Al23.2B16.8O60 glass by ML-r2SCAN+rVV10 (remark: a learned potential made the glass) -> formation energy per atom -2.9 eV atom⁻¹